Estimated by a model fitted to DFT

{"formula": "β-gallium sesquioxide", "sg": "#12", "case": "W_Ga-Ga_i pair", "xc": "surrogate HSE06", "remark": "shallow levels aren't counted", "(6+/5+) CTL above the VBM [eV]": 1.02}
{"formula": "anatase TiO2", "sg": "I41/amd", "case": "C on O's site next to Nb on Ti's site", "xc": "ML-HSE06", "remark": "shallow levels aren't counted", "(7+/5+) CTL above the VBM [eV]": 2.37}
{"formula": "ordered Hf0.5Zr0.5O2", "sg": "#7", "case": "Cd_Zr-Ti_Hf pair, alloy in an ordered configuration", "xc": "ML-HSE06", "remark": "shallow levels aren't counted", "(−/2−) CTL above the VBM [eV]": 1.19}
{"formula": "β-Si3N4", "sg": "P63/m", "case": "Ga on Si's site next to Ge on Si's site", "xc": "surrogate HSE06", "remark": "shallow levels aren't counted", "(−/3−) CTL above the VBM [eV]": 5.14}
{"formula": "monoclinic hafnium(IV) oxide", "case": "B_Hf-Ta_Hf pair", "xc": "ML-estimated HSE06", "remark": "shallow levels aren't counted", "(−/2−) CTL above the VBM [eV]": 5.07}
{"formula": "α-aluminum(III) oxide", "sg": "#167", "case": "I_O-Mn_Al pair", "xc": "ML-HSE06", "remark": "shallow levels aren't counted", "(2+/+) CTL above the VBM [eV]": 1.79}
{"formula": "wurtzite aluminium nitride", "sg": "#186", "case": "Li_Al-Al_i pair", "xc": "ML-HSE06", "remark": "shallow levels aren't counted", "(2+/+) CTL above the VBM [eV]": 0.9}
{"formula": "zircon (ZrSiO4)", "case": "Li_Zr-Nb_Si pair", "xc": "estimated HSE06", "remark": "shallow levels aren't counted", "(+/0) CTL above the VBM [eV]": 0.54}
{"formula": "hexagonal lanthanum sesquioxide", "sg": "#164", "case": "S_O-Y_La pair", "xc": "ML-HSE06", "remark": "shallow levels aren't counted", "(2+/0) CTL above the VBM [eV]": 2.08}
{"formula": "wurtzite ZnO", "sg": "P63mc", "case": "interstitial H next to interstitial Li", "xc": "ML-HSE06", "remark": "shallow levels aren't counted", "(2+/0) CTL above the VBM [eV]": 2.52}
{"formula": "molybdenite (moly disulfide)", "sg": "#194", "case": "Be_Mo-Sc_Mo pair", "xc": "ML-HSE06", "remark": "shallow levels aren't counted", "(−/2−) CTL above the VBM [eV]": 0.57}
{"formula": "cubic yttrium sesquioxide", "sg": "#206", "case": "B_Y-Ge_Y pair", "xc": "estimated HSE06", "remark": "shallow levels aren't counted", "(−/2−) CTL above the VBM [eV]": 5.05}
{"formula": "monoclinic ZrO2", "sg": "P21/c", "case": "Be on Zr's site next to Sr on Zr's site", "xc": "ML-estimated HSE06", "remark": "shallow levels aren't counted", "(0/2−) CTL above the VBM [eV]": 1.36}
{"formula": "cubic zinc monosulfide", "case": "C_S-Si_S pair", "xc": "ML-predicted HSE06", "remark": "shallow levels aren't counted", "(2−/3−) CTL above the VBM [eV]": 2.71}
{"formula": "zinc-blende InP", "sg": "F-43m", "case": "P on In's site next to interstitial Li", "xc": "estimated HSE06", "remark": "shallow levels aren't counted", "(3+/+) CTL above the VBM [eV]": 0.48}
{"formula": "elemental silicon-I", "case": "Pd_Si-Zn_Si pair", "xc": "estimated HSE06", "remark": "shallow levels aren't counted", "(0/−) CTL above the VBM [eV]": 0.93}
{"formula": "zinc-blende gallium monoarsenide", "sg": "#216", "case": "N_As-Cu_i pair", "xc": "ML-estimated HSE06", "remark": "shallow levels aren't counted", "(+/−) CTL above the VBM [eV]": 1.14}
{"formula": "wurtzite gallium mononitride", "case": "P_N-C_i pair", "xc": "estimated HSE06", "remark": "shallow levels aren't counted", "(0/−) CTL above the VBM [eV]": 3.02}
{"formula": "4H-carborundum", "case": "Cu_i-Li_i pair", "xc": "estimated HSE06", "remark": "shallow levels aren't counted", "(2+/0) CTL above the VBM [eV]": 2.03}
{"formula": "hafnium(IV) silicate", "sg": "#141", "case": "Lu_Hf-N_i pair", "xc": "ML-estimated HSE06", "remark": "shallow levels aren't counted", "(−/2−) CTL above the VBM [eV]": 3.64}
{"formula": "zinc-blende Si0.5Ge0.5", "case": "Sb_Si-H_i pair, alloy in an ordered configuration", "xc": "ML-HSE06", "remark": "shallow levels aren't counted", "(2+/0) CTL above the VBM [eV]": 0.06}
{"formula": "cubic scandium sesquioxide", "case": "F_O-Li_i pair", "xc": "estimated HSE06", "remark": "shallow levels aren't counted", "(2+/0) CTL above the VBM [eV]": 4.84}
{"formula": "fluorite calcium difluoride", "case": "P_F-Y_Ca pair", "xc": "surrogate HSE06", "remark": "shallow levels aren't counted", "(+/0) CTL above the VBM [eV]": 4.39}
{"formula": "α-quartz silicon(IV) oxide", "sg": "#154", "case": "Vac_Si-Cu_i pair", "xc": "estimated HSE06", "remark": "shallow levels aren't counted", "(−/2−) CTL above the VBM [eV]": 5.02}
{"formula": "indium gallium zinc oxide", "sg": "#10", "case": "Li_Zn-P_O pair, alloy in an ordered configuration", "xc": "surrogate HSE06", "remark": "shallow levels aren't counted", "(0/−) CTL above the VBM [eV]": 2.48}
{"formula": "zinc-blende cadmium(II) telluride", "case": "W_Cd-N_i pair", "xc": "estimated HSE06", "remark": "shallow levels aren't counted", "(0/−) CTL above the VBM [eV]": 1.34}
{"formula": "tetragonal rutile tin(IV) oxide", "case": "Ca_Sn-P_Sn pair", "xc": "ML-estimated HSE06", "remark": "shallow levels aren't counted", "(2+/+) CTL above the VBM [eV]": 0.06}
{"formula": "CuAu-I ordered InGaAs2", "sg": "P-4m2", "case": "Cd on In's site next to interstitial Fe, an ordered alloy", "xc": "ML-predicted HSE06", "remark": "shallow levels aren't counted", "(+/0) CTL above the VBM [eV]": 0.01}
{"formula": "hexagonal boron nitride", "case": "Sn_B-Zr_B pair", "xc": "ML-estimated HSE06", "remark": "shallow levels aren't counted", "(2+/0) CTL above the VBM [eV]": 2.41}
{"formula": "ZnTe", "sg": "F-43m", "case": "Cl on Te's site next to interstitial H", "xc": "surrogate HSE06", "remark": "shallow levels aren't counted", "(2+/0) CTL above the VBM [eV]": 0.7}
{"formula": "c-boron monoarsenide", "case": "As_B-Li_i pair", "xc": "surrogate HSE06", "remark": "shallow levels aren't counted", "(2+/+) CTL above the VBM [eV]": 0.51}
{"formula": "diamond-cubic germanium", "case": "C_Ge-Cr_i pair", "xc": "ML-HSE06", "remark": "shallow levels aren't counted", "(+/0) CTL above the VBM [eV]": 0.49}